crystal & method & valence band step from the substrate to the film [eV] \\
\hline
F-43m ZnTe(100) on P-421m AgYTe2(001) & ML-r2SCAN+rVV10 with HSE06 band edges & 0.2 \\
rhombohedral Al4C3 (0001) deposited on cubic SrTiO3 (100), fit 2 & ML-r2SCAN+rVV10 with HSE06 band edges & 2.5 \\
Fm-3m MgO(100) on P42/mnm FeGa3(101) & ML-r2SCAN+rVV10 with HSE06 band edges & -3.1 \\
hexagonal GaN (11-20) deposited on hexagonal GaN (10-10) & ML-r2SCAN+rVV10 with HSE06 band edges & 0.0 \\